Estimates, from a fitted model

Columns: ML-estimated band gap [eV]; ML-estimated highest optical phonon frequency [meV]; ML-estimated volume modulus [GPa]
TiRh2P12, 0.33, 63.3, 144
Cs$_{0.85}$Tl$_{0.15}$Bi$_{2}$Br$_{7}$, 2.5, 22.6, 13.2
Ti$_{2}$AgBiTe$_{4}$Se$_{2}$, 0.13, 32.8, 38.9
ScZn3N3 (P63/mmc), 1.8, 78.4, 152
Si$_{2}$As$_{2}$Te$_{2}$Se$_{3}$, 1.3, 59.3, 27.3
Pb$_{0.07}$Sr$_{0.93}$Se, 3.2, 19.3, 47.1
Rb$_{2}$Ta$_{2}$I$_{5}$AuO$_{20}$, 2.8, 111, 32.7
CaGeAg$_{2}$S$_{4}$, 1.9, 50.0, 48.1
Bi4Nb2S11, 1.1, 48.9, 36.1
Ba1.99Sr0.01ZnWO6, 3.7, 101, 138
Y$_{2}$SiNiO$_{6}$, 4.0, 106, 179
NaLaSiO$_{4}$, 6.6, 116, 96
CuGeS3 (P42/mnm), 2.0, 53.8, 32.8
Cu2PbSe6As2, 1.1, 33.3, 32.6
Zr$_{0.6}$Hf$_{0.4}$SiO$_{4}$, 7.0, 127, 233
ZnSnP1.94As0.06, 1.6, 44.3, 71
Ba$_{2}$GeTe$_{2}$O$_{2}$, 1.6, 82.5, 37.9
Ba2MgCl6, 7.6, 35.7, 33.1
LiAg$_{3}$NbTe$_{4}$, 1.6, 38.9, 21.6
SnSe$_{0.08}$Te$_{0.92}$, 0.22, 7.98, 38.5
K2MgSi3Se8, 3.0, 61.7, 22.0
CsBa3Lu6BiSe14, 1.6, 26.4, 46.9
LiCu$_{3}$Nb$_{0.3}$Ti$_{0.7}$Se$_{4}$, 1.6, 48.4, 44.1
Sr2Pb2B4O10, 4.0, 174, 58